crystal & symmetry & functional & result \\
\hline
(100)-oriented monoclinic AgCuZnSiS$_4$ surface & P2$_1$/c, no. 14 & ML-DFT (r2SCAN) & surface formation energy 0.3 J/m^2 \\
(10$\bar{1}$0)-oriented hexagonal CuLi$_3$Pb$_4$ surface & P6$_3$/mmc, no. 194 & ML-DFT (r2SCAN) & OH adsorption energy (r2SCAN) -1.1 eV \\